Values estimated by a neural network for known or invented materials (not first-principles results):

crystal; theory; remark; n-type barrier height [eV]
Rh₂Si/BP(110); ML-r2SCAN with HSE06 band edges; this method failed a lab check; 1.3
Ta₃Sn/Si(001); ML-r2SCAN with HSE06 band edges; this method failed a lab check; 0.4